compound, space group, functional, result
(110) Sr3LaH9 surface, No. 51, ML-r2SCAN meta-GGA, ionisation energy 4.65 eV
Mn2Sb3O5I3, P-1, ML-HSE06 hybrid DFT, estimated energy gap 3.05 eV